Surrogate-model predictions

Within surrogate HSE06, the Al_{Si}-Nᵢ associate in 4H-SiC (remark: shallow levels aren't counted) is found to have a trap level Et − Ev (0/−1) of 1.71 eV.
Within ML-HSE06, the Cl_{O}-Va_{Ti} associate in rutile TiO₂ (remark: shallow levels aren't counted) is found to have a trap level Et − Ev (+1/0) of 1.23 eV.
The S_{C}-Crᵢ associate in cubic diamond (C) was studied in ML-estimated HSE06, where its pairing energy for S_{C}⁺² + Crᵢ⁺¹ → (S_{C}–Crᵢ)⁺³ (> 0 is attractive) equals -1.59 eV.
The Y_{Si}-Liᵢ associate in α-quartz SiO₂ was studied in surrogate HSE06, where its pairing energy for Y_{Si}⁰ + Liᵢ⁺¹ → (Y_{Si}–Liᵢ)⁺¹ (> 0 is attractive) equals 0.72 eV.
The Beᵢ-Crᵢ associate in diamond-cubic Ge was studied in ML-estimated HSE06, where its pairing energy for Beᵢ⁺¹ + Crᵢ⁺¹ → (Beᵢ–Crᵢ)⁺² (> 0 is attractive) equals 0.83 eV.
Within ML-HSE06, the Mg_{Hf}-Feᵢ associate in baddeleyite-type HfO₂ is found to have a pairing energy for Mg_{Hf}⁰ + Feᵢ⁺³ → (Mg_{Hf}–Feᵢ)⁺³ (> 0 is attractive) of 1.22 eV.
Fe migration by the interstitial mechanism in AlN (P63mc) (wurtzite, charge +1) was studied in ML-r²SCAN, where its migration barrier equals 1.25 eV.
Within ML-HSE06, the Si_{Y}-Clᵢ associate in cubic Y₂O₃ (remark: shallow levels aren't counted) is found to have a trap level Et − Ev (+1/0) of 2.42 eV.
N on As's site next to interstitial Cu in zinc-blende GaAs (F-43m) was studied in estimated HSE06 (remark: shallow levels aren't counted), where its trap depth Ec − Et (+1/−1) equals 0.21 eV.
Within ML-HSE06, B on Zr's site next to Re on Zr's site in monoclinic ZrO2 (P21/c) (remark: shallow levels aren't counted) is found to have a trap level Et − Ev (+2/+1) of 2.51 eV.
The In_{Ga}-Va_{N} associate in wurtzite GaN was studied in surrogate HSE06, where its pairing energy for In_{Ga}⁰ + Va_{N}⁻¹ → (In_{Ga}–Va_{N})⁻¹ (> 0 is attractive) equals 0.75 eV.
Within ML-predicted HSE06, the Be_{Al}-Niᵢ associate in corundum (Al₂O₃) (remark: shallow levels aren't counted) is found to have a trap depth Ec − Et (0/−1) of 3.14 eV.
The Coᵢ-Feᵢ associate in Si-I was studied in ML-predicted HSE06 (remark: shallow levels aren't counted), where its trap level Et − Ev (+1/0) equals 1.02 eV.
Within ML-estimated HSE06, vanadium interstitial migration in ordered zinc blende Si₀.₅Ge₀.₅ (q=-1) is found to have a migration barrier of 1.29 eV.
Within surrogate HSE06, the Na_{Al}-Va_{Al} associate in zinc blende AlAs (F4̄3m) is found to have a pairing energy for Na_{Al}⁻² + Va_{Al}⁻¹ → (Na_{Al}–Va_{Al})⁻³ (> 0 is attractive) of -0.11 eV.
Within ML-r²SCAN, calcium interstitial migration in zinc blende BN (q=+2) is found to have a migration barrier of 2.07 eV.